{"formula": "Sm2SbSi6N11", "sg": "P2_1/c, #14", "xc": "ML-r²SCAN", "bulk modulus [GPa]": 156}
{"formula": "C11H12F2N4O3", "sg": "P2_1, #4", "xc": "ML-r2SCAN+rVV10", "bulk modulus [GPa]": 14.3}
{"formula": "cesium nickel oxide (Cs2Ni2O3)", "sg": "P2_1/c, #14", "xc": "ML-r²SCAN", "bulk modulus [GPa]": 34.1}
{"formula": "YIr4Zn intermetallic", "sg": "F-43m, #216", "xc": "ML-r²SCAN", "bulk modulus [GPa]": 228}
{"formula": "Fr2NaYCl6", "sg": "Fm-3m", "xc": "ML-r2SCAN+rVV10", "bulk modulus [GPa]": 25.6}
{"formula": "Cs2KLa9V6O30", "sg": "R3", "xc": "ML-r2SCAN+U", "bulk modulus [GPa]": 75}
{"formula": "La5AuSn2 intermetallic", "sg": "Pbam, #55", "xc": "ML-r²SCAN", "bulk modulus [GPa]": 48.3}
{"formula": "Mn24H32CuSi4O6", "sg": "P-1, #2", "xc": "ML-r2SCAN+rVV10", "bulk modulus [GPa]": 54}
{"formula": "manganese boride (Mn5B3)", "sg": "I4/mcm, #140", "xc": "ML-r²SCAN", "bulk modulus [GPa]": 193}
{"formula": "CsPN2", "sg": "C2/c", "xc": "ML-r²SCAN", "bulk modulus [GPa]": 42.1}
{"formula": "Na2ZrO3 (sodium zirconium oxide)", "sg": "C2/m, #12", "xc": "ML-r²SCAN", "bulk modulus [GPa]": 94}
{"formula": "TiIrSn intermetallic", "sg": "P-3m1, #164", "xc": "ML-r²SCAN", "bulk modulus [GPa]": 161}